Machine-learning estimates, not calculations

| Crystal | Method | Remark | Result |
|---|---|---|---|
| cubic ThRh3(111) on a trigonal GeO2(10-10) substrate | ML-predicted r2SCAN+rVV10 | this method failed a lab check: work of separation | ideal work of separation (W_sep) 3.4 J m⁻² |
| Fd-3m MgAl2O4(110) on Pm-3m KTaO3(110) | ML-predicted r2SCAN+rVV10 | - | ideal work of separation (W_sep) 2.7 J m⁻² |
| tetragonal FePd(001) on a tetragonal CdZnTe2(001) [zincblende (100)] substrate | ML-predicted r2SCAN+rVV10 | this method failed a lab check: work of separation | ideal work of separation (W_sep) 1.8 J m⁻² |
| rhombohedral Bi2Se3(0001) on a rhombohedral Y6WO12(10-11) substrate | ML-predicted r2SCAN+rVV10 | - | ideal work of separation (W_sep) 0.5 J m⁻² |
| cubic Co2MnSi(110) on a cubic PrCd(100) substrate | ML-predicted r2SCAN+rVV10 | - | ideal work of separation (W_sep) 3.2 J m⁻² |
| rhombohedral Bi3Se4(0001) on a monoclinic ZrSe3(001) substrate | ML-predicted r2SCAN+rVV10 | this method failed a lab check: work of separation | ideal work of separation (W_sep) 0.3 J m⁻² |
| cubic Na(110) on a tetragonal LaCuOSe(102) substrate | ML-predicted r2SCAN+rVV10 | this method failed a lab check: work of separation | ideal work of separation (W_sep) 0.6 J m⁻² |
| N-terminated TaN(11−21) (ε-TaN type) with a CoAl(110) overlayer | ML-predicted r2SCAN+rVV10 | this method has passed no lab check, and failed one on pairs that react | separation work 3 J m⁻² |
| tetragonal Ba2Nb5O9(001) on a cubic HfMo2(110) substrate | ML-predicted r2SCAN+rVV10 | - | ideal work of separation (W_sep) 2.7 J m⁻² |
| P6/mmm ThIr5(0001) on P-3m1 Mg3Sb2(10-11) | ML-predicted r2SCAN+rVV10 | this method failed a lab check: work of separation | ideal work of separation (W_sep) 3 J m⁻² |
| trigonal PbSb2O6(10-11) on a cubic Ge(111) substrate | ML-predicted r2SCAN+rVV10 | - | ideal work of separation (W_sep) 1.6 J m⁻² |
| cubic Ni3Si(110) on a tetragonal In(101) substrate | ML-predicted r2SCAN+rVV10 | - | ideal work of separation (W_sep) 3.1 J m⁻² |
| hexagonal TaB2(0001) on a hexagonal Dy(10-11) substrate | ML-predicted r2SCAN+rVV10 | - | ideal work of separation (W_sep) 4.4 J m⁻² |
| Fm-3m TiN(100) on Fm-3m SrPo(100) | ML-predicted r2SCAN+rVV10 | this method failed a lab check: work of separation | ideal work of separation (W_sep) 0.6 J m⁻² |
| P21/m V2O5(001) on Immm Sr2PdO3(001) | ML-predicted r2SCAN+rVV10 | - | ideal work of separation (W_sep) 0.8 J m⁻² |
| hexagonal Ho(10-11) on an orthorhombic AlInN2(110) [wurtzite (10-10)] substrate | ML-predicted r2SCAN+rVV10 | this method failed a lab check: work of separation | ideal work of separation (W_sep) 3 J m⁻² |